Surrogate-model predictions

Compound  Theory  Remark  Ideal work of separation (W_sep) [J m-2]
AgIn5Se8(001) [P-42m]/NiO(100) [Fm-3m]  estimated r2SCAN+rVV10  -  0.77
Os(0001) [P63/mmc]/Y2BiO2(101) [I4/mmm]  estimated r2SCAN+rVV10  -  1.85
NaTmS2(0001) [R-3m]/Ag3AsS3(11-20) [R3c]  estimated r2SCAN+rVV10  -  0.76
Ga2O3(01-12) [R-3c]/Bi2MoO6(120) [Pca21]  estimated r2SCAN+rVV10  -  1.24
Mo(100) [Im-3m]/GaSe(0001) [P-6m2]  estimated r2SCAN+rVV10  this method failed a lab check: work of separation  1.6
NbN(10-10) [P-6m2]/MoO3(100) [Pnma]  estimated r2SCAN+rVV10  this method failed a lab check: work of separation  0.37
V3B2(201) [P4/mbm]/BaZrO3(110) [Pm-3m]  estimated r2SCAN+rVV10  this method failed a lab check: work of separation  2.57
TaB2(0001) [P6/mmm]/Ti2O3(0001) [R-3c]  estimated r2SCAN+rVV10  -  3.39
CuAu(110) [P4/mmm]/MgB2(0001) [P6/mmm]  estimated r2SCAN+rVV10  -  3.18
TiRe(111) [Pm-3m]/CuSe2(010) [Pnnm]  estimated r2SCAN+rVV10  -  4.09
I4/mcm CuAl2(211) on P21/c MoO2(010)  estimated r2SCAN+rVV10  -  1.76
TaP(001) [I41md]/Sr2Ru3O10(100) [C2/m]  estimated r2SCAN+rVV10  -  4.18